Calculated results with some random noise added

Task: estimate the approximate r2SCAN result for H_i in NiSi (orthorhombic).
Answer: migration barrier (along [0 1 0]) 0.04 eV

Q: What does approximate HSE06 give for diffusing B interstitials carrying total charge +1 in GaAs (zinc-blende)?
A: The migration barrier (in all three dimensions) is 0.58 eV.

Task: estimate the approximate HSE06 result for Sb on the As site paired with a As vacancy in charge state -1 in zinc-blende AlAs.
Answer: diffusion barrier (in all three dimensions) 2.51 eV

Q: What does approximate r2SCAN give for vacancy-assisted N on O sites (with V_O) in charge state -1 in HfO2 (polar orthorhombic) (remark: The program warned of excitonic_instability at the lowest form or on the highest hop, so an electronic state may not be the lowest; At the highest saddle the closed shell isn't the lowest electronic state; If the spin changes on the way, to 2 unpaired electrons, the barrier in HSE06 could be as low as 3.03 eV)?
A: The migration barrier (along [0 0 1]) is 3.04 eV.